Rough figures, taken from calculations and perturbed at random

α-quartz SiO2 (P3221), Si vacancy | approximate HSE06 (remark: v_Si(-3) may not be converged; v_Si(-4) may not be converged) | -3/-4 level relative to the VBM: 6.03 eV
β-Ga2O3 (C2/m), complex of Cl at a site normally held by O and the Ge_Ga substitutional defect at nearest-neighbour separation | approximate HSE06 | fixed-charge binding energy (q = 0): 0.01 eV
LiTaO3 (R3c), diffusing Fe interstitials carrying total charge +3, rhombohedral, unpaired electrons: 5 | approximate r2SCAN (remark: If the spin changes on the way, to 3 unpaired electrons, the barrier in r2SCAN could be as low as 2.51 eV) | diffusion barrier (in all three dimensions): 2.61 eV
zinc-blende GaAs (F-43m), nearest-neighbour pair of S on the As sublattice and Cu on the Ga sublattice | approximate HSE06 | E_C − ε(0/-1): 1.09 eV
4H-SiC, Cl on C's site next to Si on C's site | approximate HSE06 | binding energy (positive if they attract) (Cl_C(-1) + Si_C(0) → Cl_C–Si_C(-1)): 0.35 eV
InGaZnO4 (P2/m), tin in place of one indium atom paired with a vacant oxygen site, an ordered alloy | approximate HSE06 | binding energy (attraction positive) for Sn_In(+1) + v_O(+2) → Sn_In–v_O(+3): -1.11 eV
polar orthorhombic HfO2, substitutional Y on the Hf site immediately neighbouring Sc at a site normally held by Hf | approximate HSE06 | complex binding energy, Sc_Hf(-1) + Y_Hf(-1) → Sc_Hf–Y_Hf(-2): 0.01 eV
monoclinic ZrO2, nearest-neighbor pair of Mg at a Zr site and Al replacing a Zr atom | approximate HSE06 (remark: the host may rearrange around Al_Zr–Mg_Zr(0); the host may rearrange around Al_Zr–Mg_Zr(-1)) | energy of the 0/-1 transition below the conduction band bottom: 4.32 eV